Properties predicted by machine learning (not simulated directly)

formula  symmetry  method  n(589 nm)
C2H10F2N4OSe2  P2/c  ML-r2SCAN+rVV10 shifted to the HSE06 gap  1.82
Li3Ba2NpSe6  C2/m  ML-r2SCAN+rVV10 shifted to the HSE06 gap  2.55
RbLaMgMo2S2O13  P-3m1  ML-r2SCAN shifted to the HSE06 gap  1.89
Ba2MnAl6O12  R-3  ML-r2SCAN+U shifted to the HSE06 gap  1.71
Fr2PuI5Cl  I4mm  ML-r2SCAN+rVV10 shifted to the HSE06 gap  2.11
thallic chloride (TlCl3)  C2/m  ML-r2SCAN+rVV10 shifted to the HSE06 gap  2.05
SrCaMnGaO5  C2  ML-r2SCAN+U shifted to the HSE06 gap  2.00
K2MgTiTe4  I-42m  ML-r2SCAN+rVV10 shifted to the HSE06 gap  3.13
Ca2ZnF8  P-1  ML-r2SCAN shifted to the HSE06 gap  2.27
Cu2Ag4I5Br  P41  ML-r2SCAN shifted to the HSE06 gap + SOC  2.46
InGaAs2S8  P222  ML-r2SCAN+rVV10 shifted to the HSE06 gap  2.28
C12H7Br3O  P-1  ML-r2SCAN+rVV10 shifted to the HSE06 gap  1.97
HSbSe3  P1  ML-r2SCAN+rVV10 shifted to the HSE06 gap  3.58
Li3CoF6  P21/c  ML-r2SCAN+U shifted to the HSE06 gap  1.54
Li2NiAlF7  Imma  ML-r2SCAN+U shifted to the HSE06 gap  1.41
manganese(II) borohydride (Mn(BH4)2)  P-4n2  ML-r2SCAN shifted to the HSE06 gap  1.73